Estimated by a model fitted to DFT

rutile GeO2, Ga_O-Hf_Ge complex by surrogate HSE06 (remark: shallow levels aren't counted) => E(0/-1) − E_VBM 2.84 eV
MgO in Fm-3m, extra Mn atom between lattice sites and one F atom in place of a host O atom on neighbouring sites by ML-predicted HSE06 (remark: shallow levels aren't counted) => +4/+3 ionization level above the VBM 1.22 eV
beta-Si3N4, vacant nitrogen site beside substitutional yttrium on the silicon sublattice by ML-predicted HSE06 => neutral complex dissociation energy 4.76 eV
Y2O3 in Ia-3, vacancy-mediated strontium diffusion, bixbyite, on Y's site, paired with a vacancy of Y, charge -4 by surrogate r2SCAN => rate-limiting migration barrier 2.7 eV
HfZrO4 in Pc, B on Zr's site next to Li on Zr's site, an ordered alloy by surrogate HSE06 => binding energy with the Fermi level at the conduction band's bottom -0.38 eV
B4 ZnO, nearest-neighbor pair of Sn at a Zn site and substitutional N on the O sublattice by estimated HSE06 => binding energy (positive if they attract) (N_O(-1) + Sn_Zn(+2) → N_O–Sn_Zn(+1)) 1.81 eV
monoclinic ZrO2 in P21/c, Nb at a site normally held by Zr directly beside the Nb_Zr substitutional defect by ML-HSE06 => association energy for Nb_Zr(0) + Nb_Zr(0) → Nb_Zr–Nb_Zr(0) 0.12 eV
α-Al2O3, substitutional Nb on the Al sublattice next to an O interstitial by ML-estimated HSE06 => defect-pair binding energy for Nb_Al(+1) + O_i(-1) → Nb_Al–O_i(0) 3.17 eV
zinc-blende InP in F-43m, arsenic in place of one indium atom next to a tungsten atom occupying an indium site by ML-HSE06 => binding energy (positive if they attract) (As_In(+1) + W_In(+2) → As_In–W_In(+3)) 0.08 eV
fluorite CaF2, nearest-neighbor pair of an O_i interstitial and C replacing a F atom by ML-predicted HSE06 (remark: shallow levels aren't counted) => energy of the -1/-3 transition above the valence band top 6.79 eV
monoclinic Ga2O3, Zr on the Ga sublattice immediately neighbouring substitutional C on the Ga site by estimated HSE06 => energy gain upon C_Ga(+1) + Zr_Ga(+1) + 2 e⁻ → C_Ga–Zr_Ga(0) 0.48 eV
polar orthorhombic HfO2, N_O-F_i complex by surrogate HSE06 (remark: shallow levels aren't counted) => ε(+2/0) − E_V 1.91 eV